Estimates from a network trained on simulations.

ML-r2SCAN + spin-orbit coupling predicts that C5H8Cl3MnNO (P21/c) has a r2SCAN gap with SOC of 2.49 eV. ML-r²SCAN gives Ir5Ni4Au (P4/mmm) a volume-normalized absorption cross section of a small nanosphere in water (700–1350 nm) of 2.07 μm²/μm³.